Ta(110) on LiNbO3(11−20) (lithium niobate structure) was studied in ML-r2SCAN+rVV10 with HSE06 band edges, where its Φ_Bn equals 0.77 eV.
Within ML-r2SCAN+rVV10, hexagonal Zr (0001) on an orthorhombic Cu3Sn (100) substrate (remark: this method failed a lab check) is found to have a work of separation (WoS) of 3.35 J m⁻².
Within ML-r2SCAN, quasi-harmonic to first order, Sc2NiPdPt2 in #166 is found to have a direction-averaged linear expansion coefficient α_L(300 K) computed with the r2SCAN functional of 10.8 10⁻⁶/K.
LiZnO2 in P3121 was studied in ML-HSE06, where its estimated energy band gap equals 3.39 eV.
Within ML-r2SCAN+rVV10, a stack of two PtBr2 monolayers (remark: this method failed a lab check) is found to have a reversible work of separation per unit interface area of 0.270 J m⁻².
Within ML-r2SCAN, ScCuSi in P63mc is found to have an estimated energy band gap of 0.00 eV.
Within ML-HSE06, Ba6O5S in #12 is found to have an ion-clamped dielectric constant of 3.84.
Pd2InSb in P-3m1 was studied in ML-r2SCAN (remark: without LO-TO splitting), where its highest phonon wavenumber at q = 0 (without LO–TO splitting) equals 182 cm-1.
HfRh on diamond (110) was studied in ML-r2SCAN with HSE06 band edges (remark: this method failed a lab check), where its Φ_Bn equals 4.36 eV.
Tl2NbBr4F2 in I4/mmm was studied in ML-r2SCAN+rVV10, where its shear modulus G equals 8.3 GPa.
Within ML-r2SCAN, Sc3RuC4 on InGaAs2(001) is found to have an energy per unit interface area of -0.36 J m⁻².
Rh(111) on Re-ended ReB2(0001) (rhenium diboride structure) was studied in ML-r2SCAN+rVV10 (remark: this method failed a lab check), where its interfacial cleavage energy equals 5.67 J m⁻².
Within an ML model of the study of adsorption in HSE06+D4 (starting from r2SCAN's structures), a Ni5AuTe8(110) slab in #216 is found to have a H adsorption energy (HSE06+D4) of -0.01 eV.
A C-for-O substitution in SrCa5O6 in #12 was studied in ML-r2SCAN with HSE06 band edges (remark: further charges may be stable), where its (0/1-) defect level above the top of the valence band equals 3.32 eV.
AgRh4Zn2Ge in #123 was studied in ML-r2SCAN, where its plasma frequency ω_p equals 5.42 eV.
cubic Mg2Ge (111) deposited on orthorhombic Ag2BaSnSe4 (010) was studied in ML-r2SCAN+rVV10 with HSE06 band edges, where its valence band offset ΔE_v (positive if lower in Ag2BaSnSe4) equals 0.37 eV.